Estimates, from a fitted model

# ML-estimated bandgap [electronvolts]; ML-estimated static dielectric constant; ML-estimated highest Γ-point phonon frequency [cm-1]; ML-estimated Debye temperature [K]
Te3Br2: 1.3, 26, 197, 140
Ga0.24In0.76P: 1.6, 12, 349, 329
DyMn3Br9Cl2O5: 1.8, 6.4, 812, 154
LiLu2In2AsO9: 4.2, 13, 835, 399
Na0.9K2.1VO4: 3.8, 7.5, 868, 334
Er3Mg0.5SiS6.97Se0.03: 2.7, 15, 529, 303
Cs0.25K0.75Ge5YbO12: 3.8, 9, 997, 392
B0.92Al0.08: 1.9, 15, 1116, 1138
MoS0.22Se1.78: 1.6, 14, 407, 263
MgAl2Se4: 3.5, 9, 432, 265
Zn0.9Cd0.1Sb: 0.57, 25, 198, 239
CdAl2S5H2: 3.8, 7.3, 1623, 274
P2Te2.76Se0.24: 1.1, 49, 368, 172
NaCs2BiI6: 1.8, 11, 151, 113
Sr4V2(S2O7)3: 2.8, 8, 1210, 360
Tl1.99Li0.01O3: 2.3, 18, 578, 248
W0.99V0.01S2: 2.0, 11, 446, 252
LiB(WO4)2: 3.9, 12, 1243, 369
Ag2In2SnSe6: 1.3, 13, 243, 169
In1.6Ag0.4S2.01: 1.3, 15, 315, 216
La0.92Ce0.08ErS3: 1.9, 20, 330, 283
Ga3SbAs2: 0.9, 14, 260, 312
YBiW2O9: 3.3, 27, 937, 326
Ga0.8Sr0.2C12O5: 3.0, 3.9, 2286, 305